PbTiO3/Ca0.5Ba0.5HfO3 interface, coherently strained to (001)-oriented SrTiO3 | an ML model of a dielectric-dependent hybrid + SOC (remark: this method failed a lab check) | barrier height for holes going from the first layer to the second layer 1.49 eV
β-Ga2O3/β-Al0.75In0.5Ga0.75O3 interface, coherently strained to (001)-oriented β-Al1.5Ga0.5O3 | an ML model of a dielectric-dependent hybrid + SOC (remark: this method failed a lab check) | barrier height for holes going from the first layer to the second layer -0.23 eV